Predictions of a model fitted to DFT for possibly hypothetical materials (not first-principles results)

We ran ML-r²SCAN on Cr$_5$B$_4$ (space group #115) and found that its largest atomic moment is 1.02 μB.